Machine-learning estimates, not calculations

ML-HSE run on wurtzite GaN [P63mc], F on N's site next to interstitial N (remark: shallow levels aren't counted) finished: transition level ε(+2/+1) measured down from the CBM = 2.88 eV
ML-estimated r²SCAN run on diamond-cubic germanium, diffusion of the Ni_Ge-Va_Ge complex, q = +1 finished: migration barrier = 0.95 eV
ML-estimated HSE run on zircon-type ZrSiO4, substitutional C on the Si site complexed with substitutional In on the Si site (C_Si–In_Si) (remark: shallow levels aren't counted) finished: transition level ε(0/-1) measured from the VBM = 1.38 eV
surrogate r²SCAN run on SiC [F-43m], As migration by the interstitial mechanism, 3C, charge -1 finished: migration barrier = 1.77 eV
surrogate HSE run on α-quartz silicon(IV) oxide, substitutional Fe on the Si site complexed with substitutional N on the O site (Fe_Si–N_O) finished: binding energy of the complex for neutral defects (positive = bound) = 1.44 eV
ML-HSE run on monoclinic HfO2 [P21/c], Lu on Hf's site next to Si on O's site (remark: shallow levels aren't counted) finished: transition level ε(+5/+3) measured from the VBM = 2.25 eV
estimated HSE run on diamond (carbon), substitutional B impurity complexed with a substitutional Si impurity (B_C–Si_C) finished: binding energy of the complex for B_C (q = -1) + Si_C (q = 0) -> (B_C–Si_C) (q = -1) (positive = bound) = -1.37 eV
surrogate HSE run on hexagonal lanthanum sesquioxide [P-3m1, No. 164], substitutional Al on the La site complexed with substitutional Sb on the La site (Al_La–Sb_La) (remark: shallow levels aren't counted) finished: transition level ε(-2/-3) measured from the VBM = 4.97 eV
ML-HSE run on rutile titanium(IV) oxide, substitutional Si on the O site complexed with a Na interstitial defect (Si_O–Na_i) (remark: shallow levels aren't counted) finished: transition level ε(+5/+1) measured from the VBM = 2.48 eV
estimated HSE run on wurtzite aluminium nitride [P6_3mc, No. 186], substitutional Hf on the Al site complexed with substitutional I on the N site (Hf_Al–I_N) finished: binding energy of the complex for EF = Ev + Eg/2 (positive = bound) = -1.07 eV
ML-predicted HSE run on beta-gallium sesquioxide, substitutional F on the O site complexed with substitutional Ta on the Ga site (F_O–Ta_Ga) finished: binding energy of the complex for F_O (q = +1) + Ta_Ga (q = +1) -> (F_O–Ta_Ga) (q = +2) (positive = bound) = -0.56 eV
ML-HSE run on rock-salt magnesium monoxide, substitutional As on the Mg site complexed with substitutional Hf on the Mg site (As_Mg–Hf_Mg) finished: binding energy of the complex for As_Mg (q = +2) + Hf_Mg (q = +2) -> (As_Mg–Hf_Mg) (q = +4) (positive = bound) = -1.44 eV
ML-predicted HSE run on wurtzite ZnO [P63mc], Ag on Zn's site next to La on Zn's site finished: binding energy of the complex for neutral defects (positive = bound) = 1.94 eV
ML-predicted HSE run on ceria (ceric oxide), Ni interstitial defect complexed with a Ni interstitial defect (Ni_i–Ni_i) (remark: shallow levels aren't counted) finished: transition level ε(+4/+3) measured from the VBM = 1.84 eV
ML-estimated HSE run on monoclinic zirconium(IV) oxide, substitutional Al on the Zr site complexed with a Li interstitial defect (Al_Zr–Li_i) finished: binding energy of the complex for Fermi level at the host's own trapped hole's level (positive = bound) = 0.38 eV
estimated HSE run on BN [F-43m], Mg on B's site next to a vacancy of N finished: binding energy of the complex for Mg_B (q = -1) + Va_N (q = +2) -> (Mg_B–Va_N) (q = +1) (positive = bound) = 3.79 eV